Calculated results with some random noise added

4H-SiC, one O atom in an interstitial position as a nearest neighbour of one Ti atom in place of a host Si atom / approximate HSE06 / binding energy of the neutral pair: 0.48 eV